Calculated results with some random noise added

formula  case  functional  remark  result
monoclinic HfO2  nearest-neighbor pair of Zr at a Hf site and In replacing a Hf atom  approximate HSE06  -  0/-1 charge-state transition energy above the VBM 0.32 eV
bulk hexagonal BN  complex of substitutional Be on the B sublattice and a vacancy on the N site  approximate HSE06  -  depth of the -1/-2 level below the CBM 0.18 eV
wurtzite GaN  Ca on Ga's site next to P on N's site  approximate HSE06  Ca_Ga–P_N(+5) can rearrange into a lower defect; Ca_Ga–P_N(+5) may not be converged; Ca_Ga–P_N can rearrange into a lower defect  binding energy for E_F pinned at the valence band's top 3.01 eV
Hf0.5Zr0.5O2 in hafnia's polar orthorhombic form, with Hf and Zr in alternate (001) planes  nearest-neighbour pair of the Zr monovacancy and a single F atom replacing O  approximate HSE06  the host may rearrange around F_O–v_Zr(0); F_O–v_Zr can rearrange into a lower defect; the host may rearrange around v_Zr(-1); v_Zr can rearrange into a lower defect  energy gain upon F_O(+1) + v_Zr(-1) → F_O–v_Zr(0) 0.88 eV
4H-SiC  first-neighbour pair formed by a single Ga atom replacing Si and an empty Si lattice site  approximate HSE06  Ga_Si–v_Si can rearrange into a lower defect  -2/-3 ionization level above the VBM 2.27 eV